Surrogate-model predictions for real and hypothetical materials:

rhombohedral IrSc3O6 in R-3, #148, platinum interstitial defect / an ML model of the study of a defect (r²SCAN, against HSE06's band edges) (remark: further charges may be stable) / defect formation energy for a midgap Fermi level, minimized over the allowed atomic chemical potentials: 5.1 eV
amorphous Mg49Sb44La7 oxynitride with 8% N / ML-r2SCAN meta-GGA (remark: a learned potential made the glass) / formation energy: -2.3 eV/atom